{"formula": "film of Nb₀.₉Ho₀.₁O₂.₄ on 4H-SiC", "xc": "ML-r2SCAN with hybrid band edges", "remark": "a learned potential made the glass; this method failed a lab check; 4f levels left out", "barrier height for electrons going from 4H-SiC to Nb₀.₉Ho₀.₁O₂.₄ [eV]": -0.21}
{"formula": "film of Ge₀.₇Ta₀.₃O₁.₃₁N₀.₅₆ on GaN", "xc": "ML-r2SCAN with hybrid band edges", "remark": "a learned potential made the glass; this method failed a lab check", "barrier height for electrons going from GaN to Ge₀.₇Ta₀.₃O₁.₃₁N₀.₅₆ [eV]": 1.01}
{"formula": "film of Al₀.₆Si₀.₄O₁.₇ on GaSb", "xc": "ML-r2SCAN with hybrid band edges", "remark": "a learned potential made the glass; this method failed a lab check", "barrier height for electrons going from GaSb to Al₀.₆Si₀.₄O₁.₇ [eV]": 3.13}
{"formula": "film of Al₀.₉P₀.₁O₁.₆ on 4H-SiC", "xc": "ML-r2SCAN with hybrid band edges", "remark": "a learned potential made the glass; this method failed a lab check", "barrier height for electrons going from 4H-SiC to Al₀.₉P₀.₁O₁.₆ [eV]": 1.34}
{"formula": "film of N₀.₇Ta₀.₃O₁.₈ on GaN", "xc": "ML-r2SCAN with hybrid band edges", "remark": "a learned potential made the glass; this method failed a lab check", "barrier height for electrons going from GaN to N₀.₇Ta₀.₃O₁.₈ [eV]": 1.49}
{"formula": "film of Ti₀.₃Ge₀.₇O₂ on 4H-SiC", "xc": "ML-r2SCAN with hybrid band edges", "remark": "a learned potential made the glass; this method failed a lab check", "barrier height for electrons going from 4H-SiC to Ge₀.₇Ti₀.₃O₂ [eV]": 0.48}
{"formula": "amorphous Ta0.9Nd0.1O1.75N0.44 on monolayer WSe2", "xc": "ML-r2SCAN with hybrid band edges", "remark": "a learned potential made the glass; this method failed a lab check; 4f levels left out", "barrier height for electrons going from WSe₂ to Ta₀.₉Nd₀.₁O₁.₇₅N₀.₄₄ [eV]": 0.25}
{"formula": "film of ScTaO₄ on Si", "xc": "ML-r2SCAN with hybrid band edges", "remark": "a learned potential made the glass; this method failed a lab check", "barrier height for electrons going from Si to ScTaO₄ [eV]": 0.97}
{"formula": "film of Y₀.₇Al₀.₃O₁.₀₉N₀.₂₇ on 1L WSe₂", "xc": "ML-r2SCAN with hybrid band edges", "remark": "a learned potential made the glass; this method failed a lab check", "barrier height for electrons going from WSe₂ to Y₀.₇Al₀.₃O₁.₀₉N₀.₂₇ [eV]": 2.44}
{"formula": "amorphous Be0.9Si0.1O1.1 on GaN", "xc": "ML-r2SCAN with hybrid band edges", "remark": "a learned potential made the glass; this method failed a lab check", "barrier height for electrons going from GaN to Be₀.₉Si₀.₁O₁.₁ [eV]": 3.31}
{"formula": "film of La₀.₇Hf₀.₃O₁.₄₁N₀.₁₆ on 1L WSe₂", "xc": "ML-r2SCAN with hybrid band edges", "remark": "a learned potential made the glass; this method failed a lab check", "barrier height for electrons going from WSe₂ to La₀.₇Hf₀.₃O₁.₄₁N₀.₁₆ [eV]": 2.77}
{"formula": "film of Dy₀.₈Sc₀.₂O₁.₀₉N₀.₂₇ on GaN", "xc": "ML-r2SCAN with hybrid band edges", "remark": "a learned potential made the glass; this method failed a lab check; 4f levels left out", "barrier height for electrons going from GaN to Dy₀.₈Sc₀.₂O₁.₀₉N₀.₂₇ [eV]": 1.11}